Learned estimates of DFT results for possibly hypothetical materials (not first-principles results):

ML-HSE06 hybrid DFT predicts that HgZrO3 in R-3c has a predicted energy band gap of 2.9 eV.